Estimates, from a fitted model

Columns: ML-estimated hardness [GPa]; ML-estimated thermal conductivity [W m⁻¹ K⁻¹]
K3GaBr6 0.64 0.56
Ti4SiN4 13 15.4
VCu5 3.4 27.2
LuFe4 5.3 17.8
Pd0.96Pt0.02Bi1.02Ag0.0282Cu0.0018Se0.94S0.02 2.7 6.7
Ru2C 10 19.1
Nd3Ga5Se12 3.3 1.05
Bi1.7Sb0.3Pt 5.0 5.6
Ti0.34V0.66C 34 28.9
Ba(AsO3)2 4.6 4.90
Hf1.3Ni2Sn1.7 6.9 13.0
CrPd6Cl 2.3 17.2
Zr0.27Al0.73N 20 51
V2Zn2HgO8 4.8 1.47
Cmcm DyHo2TaO7 9 1.11
KB4.536O1.134 (Pm-3m, #221) 17 17.6